Formula, Symmetry, System, Method, Remark, Result
C₂H₁₀AlN, "P2₁/c, #14", -, ML-r2SCANh, -, optical permittivity ε_opt 2.3
Sr2Bi2Hf4O13, C2/c, -, ML-r²SCAN, -, average electron effective mass 1.1 m_e
Na5Ga3Ag10F24, Pmm2, -, ML-r²SCAN, -, optical permittivity ε_opt 2.7
NbNiRhCu, "I4̄m2, #119", -, ML-r²SCAN, -, formation enthalpy -0.3 eV/atom
1L-SnSe in contact with Pd(110), -, -, ML-r2SCAN+rVV10 with HSE06 band edges, this method failed a lab check, Schottky barrier to the conduction band 0.7 eV
SrRh₂Ga₅(001) surface, "Immm, #71", -, ML-r²SCAN, -, surface formation energy 1.0 J/m2
La₅Pr₂₁Ga₇Te₂₀, "C2/m, #12", -, ML-r2SCAN+rVV10, -, bulk modulus 58 GPa
amorphous Co₀.₆₄B₀.₂₉C₀.₀₇, -, -, ML-r²SCAN, a learned potential made the glass; the modulus is about 15% above a fully relaxed glass's, modulus of elasticity 209 GPa
amorphous Sc₀.₄₂Hf₀.₃₁La₀.₂₇Ox, -, -, ML-r2SCAN+rVV10, a learned potential made the glass, modulus of elasticity 119 GPa
Mn₂Si(110) surface, "I4/mcm, #140", -, ML-r²SCAN, -, surface formation energy 1.9 J/m2
W₂GeAs₃(112) surface, "P4̄m2, #115", -, ML-r²SCAN, -, surface formation energy 1.3 J/m2
RaSrHf2O6, P4/mmm, (104) surface, ML-r²SCAN, -, E_vac − E_VBM 5.5 eV
film of SrMg₂Sb₂(0001) [P3̄m1] on Ge(110) [Fd3̄m], -, -, ML-r2SCAN+rVV10, this method failed a lab check, interfacial work of separation 0.9 J/m2
CuCrO₂(11̄02) [R3̄m] contacted by LuMg(110) [Pm3̄m], -, -, ML-r2SCAN+rVV10 with HSE06 band edges, this method failed a lab check, Schottky barrier to the conduction band 1.4 eV
Al₅C₃N, "P6₃/mmc, #194", Ni-on-Al substitution, ML-r2SCAN with HSE06 band edges, further charges may be stable, (0/−) defect level above the top of the valence band 0.8 eV
Te₁₇H₁₅SNO₄, "P1̄, #2", -, ML-r2SCAN+rVV10, -, average electron effective mass 0.7 m_e
BaFeGe₄O₁₀, "P2₁2₁2, #18", -, ML-r2SCAN+U, -, G-modulus 28 GPa
RhZn₃As₃, "P2₁, #4", -, ML-r2SCAN+rVV10, -, formation enthalpy -0.2 eV/atom
film of Fe₂B(101) [I4/mcm] on NiSi₂(110) [Fm3̄m], -, -, ML-r2SCAN+rVV10, this method failed a lab check, interfacial work of separation 3.3 J/m2
PtIn, "Pnma, #62", "neutral vacant Pt site, under platinum-rich conditions", ML-r²SCAN, -, E_f 1.2 eV
"crystalline Ba₃Ta/a-Al₂O₃, with 7 O/nm² at the interface", -, -, ML-r²SCAN, a learned potential made the glass, unrelaxed work of separation 2.2 J/m2
Cs₂SrPu₂O₇, "I4/mmm, #139", -, ML-HSE06, -, predicted bandgap energy 2.7 eV
Cu₃Cd₂Ga, "R3̄m, #166", -, ML-r²SCAN, -, G-modulus 51 GPa
Sb, "Cmce, #64", dilute Zn solute, ML-r2SCAN+rVV10, -, enthalpy of dissolution of the solute from its elemental form 0.4 eV